Fm-3m CaO(100) on I-42m Cu2HgGeS4(001) was studied in ML-r²SCAN+rVV10 with HSE06 band edges, where its barrier height for holes going from the film to the substrate equals -1.32 eV.